Estimated by a model fitted to DFT

compound & space group & system & theory & result \\
\hline
wurtzite gallium nitride & - & nearest-neighbor Va$_\text{N}$–Co$_\text{i}$ pair & ML-HSE06 & binding energy (positive if they attract) (between neutral defects) 2.09 eV \\
bixbyite indium oxide & - & nearest-neighbor Ge$_\text{In}$–Na$_\text{i}$ pair & estimated HSE06 & binding energy (positive if they attract) (between neutral defects) -0.17 eV \\
3C-SiC & F-43m & P on Si's site next to S on Si's site & ML-estimated HSE06 & binding energy (positive if they attract) (P_Si(+1) + S_Si(0) → P_Si–S_Si(+1)) 0.35 eV \\
diamond cubic silicon & - & nearest-neighbor F$_\text{i}$–Si$_\text{i}$ pair & surrogate HSE06 & binding energy (positive if they attract) (F_i(+1) + Si_i(0) → F_i–Si_i(+1)) 1.98 eV \\
alpha-quartz silica & P3$_{2}$21, No. 154 & nearest-neighbor P$_\text{Si}$–Re$_\text{Si}$ pair & ML-predicted HSE06 & binding energy (positive if they attract) (P_Si(-1) + Re_Si(-1) → P_Si–Re_Si(-2)) 0.53 eV \\